Surrogate-model predictions

wurtzite GaN in P63mc, no. 186, Se-Be pair (Se(N)–Be(i)) / surrogate HSE06 / binding energy for Fermi level in the middle of the gap (> 0 is attractive): -1.03 eV
rock salt TaC, diffusion of the H(C)-V(C) complex / estimated r2SCAN / migration barrier: 2.2 eV
monoclinic HfO2, Sc-Te pair (Sc(Hf)–Te(O)) / ML-HSE06 / binding energy for (Sc(Hf)-Te(O))[+3] from Sc(Hf)[-1] + Te(O)[+4] (> 0 is attractive): 1.82 eV
rutile SnO2, diffusion of the Ge(Sn)-V(Sn) complex, charge state -4 / ML-estimated r2SCAN / migration barrier: 2.31 eV
diamond cubic Si in Fd-3m, no. 227, Pd-Fe pair (Pd(Si)–Fe(i)) / estimated HSE06 / binding energy for (Pd(Si)-Fe(i))[-1] from Pd(Si)[-1] + Fe(i)[0] (> 0 is attractive): 0.88 eV
rutile TiO2 in P42/mnm, no. 136, Be-Ni pair (Be(Ti)–Ni(i)) / ML-estimated HSE06 (remark: shallow levels aren't counted) / (+2/+3) thermodynamic transition level above the valence band edge: 0.2 eV
zinc blende ZnTe, Co(i) migration, charge state +1 / ML-estimated HSE06 / migration barrier: 0.47 eV
tetragonal SrTiO3 in I4/mcm, no. 140, C-Li pair (C(O)–Li(i)) / estimated HSE06 / binding energy for neutral defects (> 0 is attractive): 0.81 eV
α-Al2O3 in R-3c, Fe on Al's site next to interstitial O / estimated HSE06 (remark: shallow levels aren't counted) / (-1/0) thermodynamic transition level below the conduction band edge: 4.22 eV
4H-SiC, Cl-Ti pair (Cl(C)–Ti(C)) / ML-estimated HSE06 (remark: shallow levels aren't counted) / (+2/+3) thermodynamic transition level above the valence band edge: 1.69 eV
sinoite (Si2N2O), In-O pair (In(Si)–O(i)) / ML-HSE06 / binding energy for (In(Si)-O(i))[-1] from In(Si)[-1] + O(i)[0] (> 0 is attractive): 0.15 eV
β-Ga2O3, Se-Li pair (Se(O)–Li(i)) / ML-HSE06 (remark: shallow levels aren't counted) / (+3/+5) thermodynamic transition level above the valence band edge: 0.44 eV